Predictions of a model fitted to DFT for possibly hypothetical materials (not calculations):

* Ba12Te3As2PO3 (Cmcm): ML-r2SCAN meta-GGA modulus of elasticity in shear 18.9 GPa
* amorphous 71.6HfO2–13.6Al2O3–14.8BaO (mol%): ML-r2SCAN+rVV10 (remark: a learned potential made the glass) density 7.53 g cm⁻³